| Compound | Symmetry | Case | Functional | Remark | Result |
|---|---|---|---|---|---|
| Cd2SeTe (110)/Rh2Ge interface | - | - | ML-DFT-r2SCAN | - | interface energy E_int 0.95 J/m² |
| SnLa2O4 | P4_2/mbc | 300 K | ML-DFT-r2SCAN | - | lattice thermal conductivity κ_pure of isotopically pure material 3.5 W m-1 K-1 |
| crystalline Cr3V–a-Al2O3 interface, with 7 interfacial O atoms per nm² | - | - | ML-DFT-r2SCAN | a learned potential made the glass; this method failed a lab check | effective work function of the metal on the dielectric 4.91 eV |
| AlN (0001)/PdPb2 interface | - | - | ML-r2SCAN with HSE06 band edges | this method failed a lab check | Ec − EF at the interface 2.30 eV |
| PdIrGa4 | Pmma | - | ML-DFT-r2SCAN | - | E_f -0.45 eV/atom |
| largely disordered LuPt on amorphous HfO2 | - | - | ML-DFT-r2SCAN | a learned potential made the glass; this method failed a lab check | effective work function of the metal on the dielectric 3.52 eV |
| Sr5Ca5Si14 | C2/m | - | ML-DFT-r2SCAN | - | E_f -0.50 eV/atom |
| Al2O3 | Pbcn | Sn on Al's site | ML-DFT-HSE06 | further charges may be stable | donor level (0/+1) above Ev 5.73 eV |
| Be3HgSe4 | P-43m | selenium antisite on the mercury site (Se_Hg) | ML-r2SCAN+rVV10 with HSE06 band edges | further charges may be stable | donor level (0/+1) above Ev 0.64 eV |
| calcium gallate (CaGa2O4) | Pnma | (001) slab, from the bulk band edges | ML-DFT-r2SCAN | - | ionization potential (IP) 5.63 eV |
| KPuS2 | C2/m | (11-1) surface | ML-DFT-r2SCAN | - | ionization potential (IP) 3.65 eV |
| Pa-3 PdAs2(100) on P21/c As2Se3(010) | - | - | ML-r2SCAN+rVV10 with HSE06 band edges | this method failed a lab check | Ec − EF at the interface 1.02 eV |
| Ga2Nb4Zn | I4/mmm | - | ML-DFT-PBEsol | - | predicted band gap 0.00 eV |
| SrCuSe2 | P4/nmm | - | ML-DFT-r2SCAN | - | predicted band gap 0.00 eV |
| Au2ZrRh4Al | P4/mmm | - | ML-DFT-r2SCAN | - | B0 205 GPa |
| LiAg2VS4 | Pmn21 | - | ML-r2SCAN+rVV10 | - | E_f -0.72 eV/atom |
| magnesium orthosilicate (Mg2SiO4) | Pnma | oxygen antisite on the silicon site (O_Si) | ML-DFT-HSE06 | further charges may be stable | acceptor level (−1/0) above Ev 3.46 eV |
| Ni2Al | Pmma | - | ML-DFT-r2SCAN | - | predicted band gap 0.00 eV |
| CsRb3I2Cl2 | P6_3/mmc | - | ML-DFT-HSE06 | - | predicted band gap 5.03 eV |
| 1L-WS2 on a WSi2 (110) electrode | - | - | ML-r2SCAN+rVV10 with HSE06 band edges | this method failed a lab check | Ec − EF at the interface 0.52 eV |
| palladium sulfide (PdS) | P4_2/m | hydrogen interstitial (H_i) | ML-DFT-HSE06 | further charges may be stable | donor level (0/+1) above Ev 0.85 eV |
| Am3TaO6 | P2_1/c | - | ML-DFT-r2SCAN | - | E_f -3.20 eV/atom |
| Pt3BiSbSe2 | F-43m | - | ML-DFT-r2SCAN | - | shear modulus of elasticity 16.6 GPa |
| NbBi2 | R-3 | - | ML-DFT-HSE06 | - | predicted band gap 0.00 eV |
| Sr2Sc2Te5 | Immm | - | ML-DFT-r2SCAN | - | shear modulus of elasticity 21.1 GPa |
| CaAg2In5 | Immm | - | ML-DFT-r2SCAN | - | E_f -0.19 eV/atom |
| Pb (111)/MoSi-terminated Mo3Si (001) interface | - | - | ML-r2SCAN+rVV10 | this method failed a lab check | interfacial cleavage energy 1.93 J/m² |
| La4ThSb5 | I4/m | (101) slab | ML-DFT-r2SCAN | - | specific surface energy 0.91 J/m² |
| BiSc(BO3)2 | R-3 | fluorine incorporated on the oxygen sublattice (F_O), at the chemical potential limit most favorable to the defect | ML-r2SCAN with HSE06 band edges | further charges may be stable | formation energy for EF in the middle of the band gap 0.96 eV |
| Cu2CdGeSe2S2 | C2 | (101) slab, from the bulk band edges | ML-DFT-r2SCAN | - | ionization potential (IP) 5.32 eV |
| Cu (001)/BaWO4 (101) interface | - | - | ML-r2SCAN+rVV10 | this method failed a lab check | interfacial cleavage energy 0.53 J/m² |
| C2H6N2O2 | P2_1/c | - | ML-r2SCAN+rVV10 | - | hole effective mass mp* 4.8 m_e |